## β-Al0.75In0.5Ga0.75O3/β-Al1.25Ga0.75O3 on β-In0.5Ga1.5O3(010)
an ML model of a dielectric-dependent hybrid + spin-orbit coupling results
remark: this method failed a lab check
electron barrier from the first layer into the second: 1.04 eV

## KTaO3/Ba0.5Pb0.5SnO3 on BaSnO3(001)
an ML model of a dielectric-dependent hybrid + spin-orbit coupling results
remark: this method failed a lab check
electron barrier from the first layer into the second: -0.59 eV

## PbTiO3/Na0.5Ag0.5TaO3 on LaAlO3(001)
an ML model of a dielectric-dependent hybrid + spin-orbit coupling results
remark: this method failed a lab check
electron barrier from the first layer into the second: 0.37 eV

## β-Al0.75In0.25GaO3/β-(Al0.75Ga0.25)2O3 heterojunction grown on β-Ga2O3(001)
an ML model of a dielectric-dependent hybrid + spin-orbit coupling results
remark: this method failed a lab check
electron barrier from the first layer into the second: 0.82 eV

## Ba0.5Pb0.5TiO3/Ba0.5Sr0.5Sn0.25Ti0.75O3 heterojunction grown on SrTiO3(001)
an ML model of a dielectric-dependent hybrid + spin-orbit coupling results
remark: this method failed a lab check
electron barrier from the first layer into the second: 0.11 eV

## Ba0.5Pb0.5Zr0.5Ge0.5O3/CaHf0.25Sn0.75O3 on NaTa0.5Sb0.5O3(001)
an ML model of a dielectric-dependent hybrid + spin-orbit coupling results
remark: this method failed a lab check
electron barrier from the first layer into the second: 0.45 eV

## KNbO3/YSc0.5Lu0.5O3 heterojunction grown on BaTiO3(001)
an ML model of a dielectric-dependent hybrid + spin-orbit coupling results
remark: this method failed a lab check
electron barrier from the first layer into the second: 3.90 eV

## Ba0.5Pb0.5SnO3/SrSn0.75Ti0.25O3 heterojunction grown on BaSnO3(001)
an ML model of a dielectric-dependent hybrid + spin-orbit coupling results
remark: this method failed a lab check
electron barrier from the first layer into the second: 1.51 eV

## β-Ga2O3/β-(Al0.625Ga0.375)2O3 heterojunction grown on β-Al1.5In0.5O3(010)
an ML model of a dielectric-dependent hybrid + spin-orbit coupling results
remark: this method failed a lab check
electron barrier from the first layer into the second: 1.31 eV

## β-Al0.25In0.25Ga1.5O3/β-AlIn0.25Ga0.75O3 on β-Al0.5Ga1.5O3(010)
an ML model of a dielectric-dependent hybrid + spin-orbit coupling results
remark: this method failed a lab check
electron barrier from the first layer into the second: 0.65 eV

## SrZrO3/KTaO3 heterojunction grown on SrTiO3(001)
an ML model of a dielectric-dependent hybrid + spin-orbit coupling results
remark: this method failed a lab check
electron barrier from the first layer into the second: -1.94 eV

## AgNbO3/Ca0.5Pb0.5SnO3 heterojunction grown on KTaO3(001)
an ML model of a dielectric-dependent hybrid + spin-orbit coupling results
remark: this method failed a lab check
electron barrier from the first layer into the second: 1.21 eV

## SrHf0.5Ti0.5O3/SrZrO3 heterojunction grown on SrTiO3(001)
an ML model of a dielectric-dependent hybrid + spin-orbit coupling results
remark: this method failed a lab check
electron barrier from the first layer into the second: 0.87 eV

## β-Al0.75In0.5Ga0.75O3/β-(Al0.25Ga0.75)2O3 heterojunction grown on β-AlGaO3(010)
an ML model of a dielectric-dependent hybrid + spin-orbit coupling results
remark: this method failed a lab check
electron barrier from the first layer into the second: 0.66 eV

## LaScO3/CaSnO3 heterojunction grown on CaHfO3(001)
an ML model of a dielectric-dependent hybrid + spin-orbit coupling results
remark: this method failed a lab check
electron barrier from the first layer into the second: -2.28 eV

## La0.5Y0.5Al0.5In0.5O3/K0.5Ag0.5Ta0.5Nb0.5O3 heterojunction grown on YLuO3(001)
an ML model of a dielectric-dependent hybrid + spin-orbit coupling results
remark: this method failed a lab check
electron barrier from the first layer into the second: -2.57 eV